These calculated values have been blurred a little, so none is exact

approximate HSE06 predicts that S_O–V_O pair carrying total charge 0 in monoclinic HfO2 has a migration barrier (within the (1 0 0) plane) of 3.45 eV.